Surrogate-model predictions

3C-SiC (F-43m), B on C's site next to interstitial Fe by surrogate HSE06 (remark: shallow levels aren't counted) → E_c − ε(+1/0) 0.91 eV
aluminium oxide (R-3c), Cr hopping between interstitial positions, corundum, q = +1 by ML-r2SCAN → migration barrier 3.22 eV
hafnium dioxide (Pca2_1), O-P pair (O_Hf–P_Hf) by ML-HSE06 → pairing energy (positive if bound) for (O_Hf–P_Hf) (q = -5) formed from O_Hf (q = -4) + P_Hf (q = -1) 1.1 eV